Estimates from a network trained on simulations for materials that may not exist:

| Formula | Method | Remark | Threshold voltage shift ΔVth [V] |
|---|---|---|---|
| amorphous SiO2/HfO2 with an oxide layer of 50% Ra and 50% Nb, at 10.9×10¹⁴ cations/cm² | ML-DFT (r2SCAN) | a learned potential made the glass; this method failed a lab check; the HfO2 is largely crystalline | -0.769 |
| amorphous SiO2/HfO2 with an oxide layer of 75% Bi and 25% Li | ML-DFT (r2SCAN) | a learned potential made the glass; this method failed a lab check; the HfO2 is largely crystalline | -0.865 |
| amorphous SiO2–HfO2 dielectric stack incorporating a layer of Sc–Sr–O with cation fractions of 75% Sc and 25% Sr | ML-DFT (r2SCAN) | a learned potential made the glass; this method failed a lab check; the HfO2 is largely crystalline | -0.453 |
| amorphous SiO2/HfO2 with an oxide layer of 50% Pr and 50% Zr, at 10.9×10¹⁴ cations/cm² | ML-DFT (r2SCAN) | a learned potential made the glass; this method failed a lab check; the HfO2 is largely crystalline | -0.373 |
| amorphous SiO2/HfO2 with an oxide layer of 75% Tl and 25% Sc | ML-DFT (r2SCAN) | a learned potential made the glass; this method failed a lab check; the HfO2 is largely crystalline | -1.001 |
| a-SiO2/a-HfO2 (Gd oxide layer, 3.6×10¹⁴ cations cm⁻²) | ML-DFT (r2SCAN) | a learned potential made the glass; this method failed a lab check; the HfO2 is largely crystalline | -0.446 |
| amorphous SiO2–HfO2 dielectric stack incorporating a layer of Te–Sn–O with cation fractions of 75% Te and 25% Sn | ML-DFT (r2SCAN) | a learned potential made the glass; this method failed a lab check; the HfO2 is largely crystalline | -0.653 |
| amorphous SiO2–HfO2 dielectric stack incorporating a layer of Sc–Al–O with cation fractions of 75% Sc and 25% Al | ML-DFT (r2SCAN) | a learned potential made the glass; this method failed a lab check; the HfO2 is largely crystalline | -0.073 |
| amorphous SiO2–HfO2 dielectric stack incorporating a layer of Te–Dy–O with cation fractions of 75% Te and 25% Dy | ML-DFT (r2SCAN) | a learned potential made the glass; this method failed a lab check; the HfO2 is largely crystalline | -0.692 |
| amorphous SiO2–HfO2 dielectric stack incorporating a layer of Ta–Y–O with cation fractions of 75% Ta and 25% Y | ML-DFT (r2SCAN) | a learned potential made the glass; this method failed a lab check; the HfO2 is largely crystalline | -0.167 |
| amorphous SiO2–HfO2 dielectric stack incorporating a layer of Ce–Ge–O with cation fractions of 75% Ce and 25% Ge | ML-DFT (r2SCAN) | a learned potential made the glass; this method failed a lab check; the HfO2 is largely crystalline | -0.467 |
| amorphous SiO2/HfO2 with an oxide layer of 50% Ga and 50% In | ML-DFT (r2SCAN) | a learned potential made the glass; this method failed a lab check; the HfO2 is largely crystalline | -0.037 |